Fd-3m TiW (100) [bcc (100)] on P3121 AlPO4 (10-10), lattice match 2 was studied in ML-r²SCAN+rVV10 with HSE06 band edges (remark: this method failed a lab check), where its ΦBn equals 1.0 eV.
Within ML-r²SCAN+rVV10 with HSE06 band edges, P6/mmm YCo5 (0001) on Fm-3m CaF2 (111) (remark: this method failed a lab check) is found to have a ΦBn of 2.9 eV.
Fm-3m Au (100) on Pna21 BeSiN2 (100) was studied in ML-r²SCAN+rVV10 with HSE06 band edges (remark: this method failed a lab check), where its ΦBn equals 4.1 eV.
Fm-3m Ag (100) on I4/mmm Pr2O2Te (101) was studied in ML-r²SCAN+rVV10 with HSE06 band edges (remark: this method failed a lab check; 4f levels left out), where its ΦBn equals 1.5 eV.
Within ML-r²SCAN+rVV10 with HSE06 band edges, P-6m2 WN(10-12) on Fm-3m CeO2(111) (remark: this method failed a lab check) is found to have a ΦBn of 0.7 eV.
Within ML-r²SCAN+rVV10 with HSE06 band edges, P63/mmc NiSb (10-10) on Pbcn BiVO4 (010) (remark: this method failed a lab check) is found to have a ΦBn of 0.6 eV.
R-3c Zr3O(0001) on Imma SiB3(010) was studied in ML-r²SCAN+rVV10 with HSE06 band edges (remark: this method failed a lab check), where its ΦBn equals 0.7 eV.
Within ML-r²SCAN+rVV10 with HSE06 band edges, C2/m TaTe2 (20-1) on 4H SiC (0001)B, lattice match 3 (remark: this method failed a lab check) is found to have a ΦBn of 2.0 eV.
Within ML-r²SCAN+rVV10 with HSE06 band edges, P4/mmm Ba2Nb5O9 (001) on Pnma SrHfO3 (010) (remark: this method failed a lab check) is found to have a ΦBn of 1.8 eV.
P6/mmm BaAg5 (0001) on Fm-3m CaF2 (110), lattice match 2 was studied in ML-r²SCAN+rVV10 with HSE06 band edges (remark: this method failed a lab check), where its ΦBn equals 2.9 eV.
Within ML-r²SCAN+rVV10 with HSE06 band edges, P63/mmc V2AlC (10-10) on P2/c GdTaO4 (010) (remark: this method failed a lab check; 4f levels left out) is found to have a ΦBn of 0.7 eV.
Within ML-r²SCAN+rVV10 with HSE06 band edges, Pm-3m ScRh3 (100) on P3221 SiO2 (10-10) (remark: this method failed a lab check) is found to have a ΦBn of 3.4 eV.
Fm-3m Au (110) on P4/nmm ThOS (001) was studied in ML-r²SCAN+rVV10 with HSE06 band edges (remark: this method failed a lab check), where its ΦBn equals -0.1 eV.
Within ML-r²SCAN+rVV10 with HSE06 band edges, P4/mmm NbRu (101) on I41/amd HfSiO4 (110) (remark: this method failed a lab check) is found to have a ΦBn of 2.3 eV.
P-6m2 TaN (10-10) on Fm-3m PbS (100) was studied in ML-r²SCAN+rVV10 with HSE06 band edges (remark: this method failed a lab check), where its ΦBn equals 0.5 eV.
Fm-3m Rh (110) on I-4 BAsO4 (100) was studied in ML-r²SCAN+rVV10 with HSE06 band edges (remark: this method failed a lab check), where its ΦBn equals 1.7 eV.
Within ML-r²SCAN+rVV10 with HSE06 band edges, P-62m Pt2Ge (10-10) on Fm-3m CaS (100) (remark: this method failed a lab check) is found to have a ΦBn of 1.4 eV.
Within ML-r²SCAN+rVV10 with HSE06 band edges, P-6m2 MoP(10-10) on I4/mmm Bi2O2Se(101), fit 2 (remark: this method failed a lab check) is found to have a ΦBn of 0.3 eV.
Within ML-r²SCAN+rVV10 with HSE06 band edges, P63/mmc Zn (0001) on R-3m Bi2GeTe4 (0001) (remark: this method failed a lab check) is found to have a ΦBn of -0.5 eV.
P6/mmm TiB2 (10-12) on I-42m Ag2BaGeS4 (001) was studied in ML-r²SCAN+rVV10 with HSE06 band edges (remark: this method failed a lab check), where its ΦBn equals 0.8 eV.
Within ML-r²SCAN+rVV10 with HSE06 band edges, Fm-3m TiN (100) on Fm-3m RbCl (100) (remark: this method failed a lab check) is found to have a ΦBn of 1.3 eV.
Within ML-r²SCAN+rVV10 with HSE06 band edges, Pm-3m YB6 (110) on R3m GeTe (11-20) (remark: this method failed a lab check) is found to have a ΦBn of 0.6 eV.
P63/mmc PdTe(10-10) on P3121 GeO2(01-11), fit 2 was studied in ML-r²SCAN+rVV10 with HSE06 band edges (remark: this method failed a lab check), where its ΦBn equals 1.9 eV.
Pm-3m Pd3Sn (110) on Fm-3m KI (100) was studied in ML-r²SCAN+rVV10 with HSE06 band edges (remark: this method failed a lab check), where its ΦBn equals 2.0 eV.